Rough figures, taken from calculations and perturbed at random

At the approximate HSE06 level, substitutional C on the O site in the first coordination shell of the H interstitial in polar orthorhombic HfO2 shows a +3/+1 level relative to the VBM of 2.59 eV. According to approximate HSE06, Cl on the O site next to a Sr_Zr substitution in monoclinic ZrO2 (remark: the host may rearrange around Sr_Zr(0)) has a binding energy for all-neutral constituents of 3.61 eV. At the approximate HSE06 level, the O_N-N_i complex in wurtzite AlN shows a neutral complex dissociation energy of 3.49 eV. According to approximate HSE06, a complex of a N atom occupying a C site and a N_i interstitial in 4H-SiC [P63mc] has a +2/+1 ionization level above the VBM of 0.18 eV. At the approximate HSE06 level, C on the Al sublattice directly beside one Hf atom in place of a host Al atom in sapphire (Al2O3) (remark: C_Al–Hf_Al(-4) can rearrange into a lower defect; C_Al–Hf_Al(-4) has rearranged away from the named sites; the host may rearrange around C_Al–Hf_Al(-4); C_Al–Hf_Al(-4) may not be converged; the host may rearrange around C_Al(-3); some electrons of Hf_Al(-2) may be the host's own) shows a binding energy at E_F = the conduction band's bottom of 3.98 eV. According to approximate HSE06, nitrogen in place of one silicon atom beside boron on the silicon site in silicon has a fixed-charge binding energy for B_Si(-1) + N_Si(0) → B_Si–N_Si(-1) of 0.09 eV.